Output of a DFT surrogate for real and hypothetical materials (not first-principles results).

| compound | space group | case | method | electron work function [eV] |
|---|---|---|---|---|
| W2Si3 | Fdd2 | (120) surface plane | ML-r2SCAN | 4.59 |
| Sr7Ge3N2 | Cmmm | (111) surface plane | ML-PBEsol | 2.46 |